formula  symmetry  functional  unscreened plasma frequency [eV]
La4ZnGe  R-3m  ML-DFT (r2SCAN)  2.70
CaLa2VTe4  P2/m  ML-r2SCAN+rVV10  2.15
NiFe2Rh9  P6/mmm  ML-DFT (r2SCAN)  4.08
La2Rh2Ge3  Cmcm  ML-DFT (r2SCAN)  2.47